Estimates for ideal, clean interfaces

| Crystal | Theory | Remark | Work of separation [J/m²] |
|---|---|---|---|
| Im-3m Li(100) on I-42d CaGeN2(001) | estimated r2SCAN+rVV10 | this method failed a lab check: work of separation | 1.96 |
| cubic ZrMo2(111)/orthorhombic Si2N2O(110) junction | estimated r2SCAN+rVV10 | this method failed a lab check: work of separation | 3.15 |